ML estimates for materials that may not exist (not first-principles results).

| Compound | Symmetry | Theory | Estimated band gap [eV] |
|---|---|---|---|
| Si8Hg4MoC8 | P4332, No. 212 | ML-GW (G0W0 from HSE06) | 0.72 |